Properties predicted by machine learning for possibly hypothetical materials (not first-principles results).

crystal & theory & unrelaxed separation energy per unit area [J m⁻²] \\
\hline
RhTe$_2$/monolayer HfS$_2$ & ML-r2SCAN+rVV10 & 0.26 \\
Cd(10$\bar{1}$0)/monolayer GaTe & ML-r2SCAN+rVV10 & 0.32 \\
Sb(0001)/monolayer PtSe$_2$ & ML-r2SCAN+rVV10 & 0.27 \\
VN(100)/monolayer MoSe$_2$ & ML-r2SCAN+rVV10 & 0.61 \\